Surrogate-model predictions

Formula & Space group & System & Theory & Remark & Result \\
\hline
C & Fd-3m & nearest-neighbour configuration of an extra Cl atom between lattice sites and substitutional F on the C site & ML-HSE06 & shallow levels aren't counted & transition level above valence band (+1/0) 1.66 eV \\
bulk 2H-WS2 & - & Cl_S-Mg_W pair & estimated HSE06 & shallow levels aren't counted & -1/-2 level, VBM-referenced 0.61 eV \\
m-HfO2 & - & As at a Hf site paired with a Nb_Hf substitution & estimated HSE06 & shallow levels aren't counted & position of the +2/0 level above the VBM 3.09 eV \\
4H-SiC & P63mc & Be at a site normally held by C with the Bi_C substitutional defect as its nearest neighbour & ML-HSE06 & shallow levels aren't counted & location of ε(0/-1) above the valence band edge 1.49 eV \\
cubic InP & F-43m & Re at a site normally held by In directly beside one Li atom in an interstitial position & surrogate HSE06 & shallow levels aren't counted & position of the +3/+2 level above the VBM 0.25 eV \\
orthorhombic Si2N2O & - & Na_Si substitution paired with an O atom occupying a N site & ML-estimated HSE06 & shallow levels aren't counted & transition level above valence band (-1/-2) 2.15 eV \\
wurtzite AlN & - & O_N-Re_Al complex & ML-estimated HSE06 & shallow levels aren't counted & location of ε(+1/0) above the valence band edge 3.66 eV \\
beta-Si3N4 & - & vacancy of N next to a vacancy of Si & ML-predicted HSE06 & shallow levels aren't counted & -3/-5 level, VBM-referenced 5.75 eV \\
monoclinic ZrO2 & - & Cu_Zr-Cu_i complex & ML-HSE06 & shallow levels aren't counted & thermodynamic charge transition level (+1/0) from the valence band 1.29 eV \\
bulk hexagonal BN & - & In_B-Re_B pair & ML-HSE06 & shallow levels aren't counted & transition level for 0/-1 relative to the VBM 4.47 eV \\
wurtzite GaN & - & complex of Mn in place of one Ga atom and a Cr_i interstitial & surrogate HSE06 & shallow levels aren't counted & +2/+1 ionization level above the VBM 1.06 eV \\
corundum (Al2O3) & - & Sn_Al-Sn_Al complex & ML-predicted HSE06 & shallow levels aren't counted & +2/0 thermodynamic level (from VBM) 5.11 eV \\